Rough figures, taken from calculations and perturbed at random

With approximate HSE06, we obtain for Ta on Hf's site next to Zr on Hf's site in monoclinic HfO2 (P21/c) a trap level Et − Ev (-/0) of 4.86 eV.